Estimates for ideal, clean interfaces

When the layered boron nitride-type BN(0001)/Ir(111) interface is calculated with ML-estimated r2SCAN+rVV10 (remark: this method failed its lab check), the work of separation is 0.4 J/m².
When P4/mmm NbIr(110) on I-42d CuInS2(110) is calculated with ML-estimated r2SCAN+rVV10 (remark: this method failed a lab check: work of separation), the work of separation is 2.4 J/m².